{"formula": "LiNa2Nb2O6Ta", "sg": "#187", "xc": "ML-r²SCAN", "K_0 [GPa]": 161}
{"formula": "Be26Mg13S18Se7Te14", "sg": "#11", "xc": "ML-r²SCAN", "K_0 [GPa]": 61}
{"formula": "Cu3Ge3RbSc12Te12", "sg": "#189", "xc": "ML-r²SCAN", "K_0 [GPa]": 32.7}
{"formula": "Al3Co2NY3", "sg": "#10", "xc": "ML-r²SCAN", "K_0 [GPa]": 93}
{"formula": "Co6Fe9GdNi2", "sg": "#146", "xc": "ML-r²SCAN", "K_0 [GPa]": 162}
{"formula": "C14H14FeN10", "sg": "P21/c", "xc": "ML-r2SCAN+rVV10", "K_0 [GPa]": 17.7}
{"formula": "AlFe3Si2", "sg": "#191", "xc": "ML-r²SCAN", "K_0 [GPa]": 156}
{"formula": "In2MgNp", "sg": "#123", "xc": "ML-r²SCAN", "K_0 [GPa]": 57}